Properties predicted by machine learning for possibly hypothetical materials.

Th2N2Se (P6_3/mmc) by ML-DFT (r2SCAN) -> strongest infrared line's intensity 5021 km/mol
Y4MgOSe6 (P6_3mc) by ML-r²SCAN and PBEsol+U -> strongest infrared line's intensity 1504 km/mol
TbGaO4 (I4_122) by ML-r²SCAN+U and HSE06 -> strongest infrared line's intensity 1033 km/mol
Ba2LiO4 (P-31m) by ML-r²SCAN+U and HSE06 -> strongest infrared line's intensity 846 km/mol
LaY2Sc6Bi3Te18 (P2_1/c) by ML-r²SCAN+rVV10 and HSE06 -> strongest infrared line's intensity 1599 km/mol
Gd(SO4)F (P21/c) by ML-r²SCAN and HSE06 -> strongest infrared line's intensity 978 km/mol
LiAlTl3GaO8 (C222_1) by ML-DFT (r2SCAN) -> strongest infrared line's intensity 1531 km/mol
SrC2Ga2 (P4_2mc) by ML-r²SCAN+rVV10 and r²SCAN -> strongest infrared line's intensity 2567 km/mol
Fe6OBr11 (Cm) by ML-r²SCAN+U and HSE06 -> strongest infrared line's intensity 682 km/mol
Ba3HoMg2Al3O11 (P21/c) by ML-DFT (r2SCAN) -> strongest infrared line's intensity 1390 km/mol
MgAu2F8 (P2_1/c) by ML-DFT (r2SCAN) -> strongest infrared line's intensity 480 km/mol
Ba4Mn6O12Te (I-43m) by ML-DFT (r2SCAN) -> strongest infrared line's intensity 9440 km/mol
BaCaAl4O8 (Cmce) by ML-DFT (r2SCAN) -> strongest infrared line's intensity 1225 km/mol
CaGa2Se4 (Fddd) by ML-DFT (r2SCAN) -> strongest infrared line's intensity 331 km/mol
Ag2BeSiS4 (Pmn21) by ML-DFT (r2SCAN) -> strongest infrared line's intensity 863 km/mol
SrLaSbTe (R3m) by ML-r²SCAN+rVV10 and r²SCAN -> strongest infrared line's intensity 554 km/mol